- TiTa13C7 (P3), Ti vacancy (V_Ti) diffusion, path: the easiest: ML-r2SCAN on a learned potential's paths migration barrier 4.0 eV